Estimated by a model fitted to DFT

| Formula | Theory | Remark | Work of separation (WoS) [J/m2] |
|---|---|---|---|
| rock-salt ErAs(100)/rhombohedral AgScO2(0001) interface | ML-estimated r2SCAN+rVV10 | this method failed a lab check: work of separation | 1.67 |